Surrogate-model predictions

crystal; functional; separation work [J/m^2]
bcc K(100) deposited on tetragonal Hf2Si(101); ML-r2SCAN+rVV10; 0.8
bcc W(110) deposited on tetragonal CrO2(110); ML-r2SCAN+rVV10; 2.8